Machine-learning estimates, not calculations

compound & space group & system & method & remark & result \\
\hline
4H-SiC & - & Al-on-Si substitution neighboring a Cl-on-C substitution & ML-estimated DFT-HSE06 & - & pair binding energy for (Al$_\text{Si}$-Cl$_\text{C}$)$^{•}$ from Al$_\text{Si}$′ + Cl$_\text{C}^{••}$ (positive = bound) 1.66 eV \\
monoclinic HfO2 & P21/c & N on O's site next to P on Hf's site & ML-estimated DFT-HSE06 & shallow levels aren't counted & (+3/0) thermodynamic transition level above the valence band edge 1.73 eV \\
theta-Al$_2$O$_3$ & - & Ni interstitial defect neighboring the O self-interstitial & ML-estimated DFT-HSE06 & shallow levels aren't counted & (+3/+2) thermodynamic transition level below the conduction band edge 6.46 eV \\